Estimates for ideal, clean interfaces

formula; method; remark; work of separation [J/m²]
Fd-3m LuIr2(110) on Pm-3m NdZn(110); ML-estimated r²SCAN+rVV10; -; 3.7
SrMg2Sb2(0001) (P-3m1)/RbSmO2(0001) (R-3m) interface; ML-estimated r²SCAN+rVV10; -; 0.22
TiAl(101) on MgF2(101) (rutile structure); ML-estimated r²SCAN+rVV10; this method failed a lab check: a work of adhesion's change between two substrates; 0.64
P63/mmc Ti2AlC(0001) on P-3m1 CaZn2P2(10-11); ML-estimated r²SCAN+rVV10; this method failed a lab check: work of separation; 2.29
Co(0001) on Co-terminated FeSi-type CoSi(111); ML-estimated r²SCAN+rVV10; this method has passed no lab check, and failed one on pairs that react; 3.75
P6/mmm YGa2(0001) on Fm-3m Pd(100); ML-estimated r²SCAN+rVV10; -; 4.07
MoSi2(001) (I4/mmm)/ZrRh3(100) (Pm-3m) interface; ML-estimated r²SCAN+rVV10; -; 5.4
PrCd(100) (Pm-3m)/Ag(100) (Fm-3m) interface; ML-estimated r²SCAN+rVV10; -; 2.01
Fm-3m Au(100) on P42/mnm TaO2(110); ML-estimated r²SCAN+rVV10; -; 1.4
Fm-3m ZrB12(110) on Fm-3m YH2(110); ML-estimated r²SCAN+rVV10; -; 3.3
TiH2(101) (I4/mmm)/TiW(100) (Fd-3m) [bcc (100)] interface; ML-estimated r²SCAN+rVV10; -; 3.02
Fm-3m ZrB12(110) on R-3 ZnTiO3(10-14); ML-estimated r²SCAN+rVV10; this method failed a lab check: work of separation; 2.28
Ru(10-11) (P63/mmc)/MoB(001) (I41/amd) interface; ML-estimated r²SCAN+rVV10; -; 5.44
R32 Ni3Se2(10-11) on Fm-3m SrS(100); ML-estimated r²SCAN+rVV10; this method failed a lab check: work of separation; 0.97
CuAu(110) (P4/mmm)/HfGe2(010) (Cmcm) interface; ML-estimated r²SCAN+rVV10; -; 2.76
YTaO4(001) (P2/c)/Ge(110) (Fd-3m) interface; ML-estimated r²SCAN+rVV10; -; 0.82
Pt2B(10-10) (P63/mmc)/ScAl3C3(0001) (P63/mmc) interface; ML-estimated r²SCAN+rVV10; this method failed a lab check: work of separation; 2.75
I4/m Nb4N5(001) on P6/mmm YB2(10-11); ML-estimated r²SCAN+rVV10; -; 2.6
P63/mmc Ru(0001) on I41md TaP(103); ML-estimated r²SCAN+rVV10; -; 4.02
Be(10-11) (P63/mmc)/TaNi2(001) (I4/mmm) interface; ML-estimated r²SCAN+rVV10; -; 4.33
BaCu2Se2(101) (Pnma)/BaS3(100) (P-421m) interface; ML-estimated r²SCAN+rVV10; -; 1.12
Mo(110) (Im-3m)/NbSe3(10-1) (P21/m) interface; ML-estimated r²SCAN+rVV10; -; 1.98
SnF3(100) (Fm-3m)/HfS2(0001) (P-3m1) interface; ML-estimated r²SCAN+rVV10; -; 0.17
Fm-3m CoSi2(111) on R-3c RhF3(0001); ML-estimated r²SCAN+rVV10; this method failed a lab check: work of separation; 3.77